Estimated by a model fitted to DFT

| formula | theory | work of interfacial separation [J/m^2] |
|---|---|---|
| orthorhombic WP$_2$(021) deposited on orthorhombic TiSi(210) | ML-predicted r2SCAN+rVV10 | 1.98 |
| Fm-3m Co2MnSi(211) on Pnma NiSi(111) | ML-predicted r2SCAN+rVV10 | 3.65 |
| cubic LuN(100) deposited on tetragonal Sr$_4$As$_2$O(001) | ML-predicted r2SCAN+rVV10 | 0.61 |
| orthorhombic CrB(021) deposited on cubic Al(111) | ML-predicted r2SCAN+rVV10 | 4.78 |